formula  symmetry  theory  reflectance (550 nm) [%]
ScSrPd2  P4/mmm, no. 123  ML-r2SCAN  54
DyNiSb2  P4/nmm, no. 129  ML-r2SCAN  45
Pd2AgSn  Fm-3m, no. 225  ML-r2SCAN  46
Y3PtZn3Si2  P-62m  ML-r2SCAN  48
Mg4Pt2Cu  R-3m, no. 166  ML-r2SCAN  70
TbRhGe  Pnma  ML-r2SCAN  43
LaAu8Sn2  C2/m, no. 12  ML-r2SCAN  67
Zr4AuSiC2  P-6m2, no. 187  ML-r2SCAN  46
Ba2Zn4Ga3Ag  P-4m2, no. 115  ML-r2SCAN  58
SrLi2ZrGaRh5  Cmme, no. 67  ML-r2SCAN  51
Ca3YB24  Cmmm  ML-r2SCAN  25
MgNbGe  P4/nmm  ML-r2SCAN  48
La2Pd4IrSi3  P-4m2  ML-r2SCAN  50
Ba6Sr6Si6Ge11N5  Cmmm  ML-r2SCAN  38
Y2Pt3GaAs4  P-4m2  ML-r2SCAN  50
ScTi2Al4  I4/mmm, no. 139  ML-r2SCAN  51